Values estimated by a neural network

Ni3Mn2W(PO4)6 (P1) by ML-r²SCAN+U => CB1–CB2 separation within the CBM spin channel 0.17 eV
Fr2K4ReI4Cl6 (P-1, No. 2) by ML-r²SCAN+rVV10 => CB1–CB2 separation within the CBM spin channel 0.03 eV
TlCrCl2F (P4/mmm, No. 123) by ML-r²SCAN+U => CB1–CB2 separation within the CBM spin channel 0.82 eV
rubidium strontium chromium oxide (RbSrCrO4) (Pnma, No. 62) by ML-r²SCAN+U => CB1–CB2 separation within the CBM spin channel 0.01 eV
Se2RuO2(PO4)2 (P21/c, No. 14) by ML-r²SCAN+U => CB1–CB2 separation within the CBM spin channel 0.01 eV
plutonium hafnium thallium fluoride (PuHf2Tl3F18) (C2/c, No. 15) by ML-r²SCAN+U => CB1–CB2 separation within the CBM spin channel 0.02 eV
lithium silver uranium sulfide (LiAgUS3) (Cmcm, No. 63) by ML-DFT (r2SCAN) => CB1–CB2 separation within the CBM spin channel 0.02 eV
MgNi2Mo2O8 (P-1) by ML-r²SCAN+U => CB1–CB2 separation within the CBM spin channel 0.05 eV
rubidium potassium gadolinium chloride (Rb2KGdCl6) (Fm-3m, No. 225) by ML-r²SCAN+rVV10 => CB1–CB2 separation within the CBM spin channel 0.02 eV
Sc4VNiGeO11 (P-3m1, No. 164) by ML-r²SCAN+U => CB1–CB2 separation within the CBM spin channel 0.04 eV
rubidium uranium vanadium telluride (Rb2U2VTe6) (C2/m, No. 12) by ML-r²SCAN+rVV10 => CB1–CB2 separation within the CBM spin channel 0.11 eV
chromium indium oxide (Cr3In2O7) (Cmc21, No. 36) by ML-r²SCAN+U => CB1–CB2 separation within the CBM spin channel 0.23 eV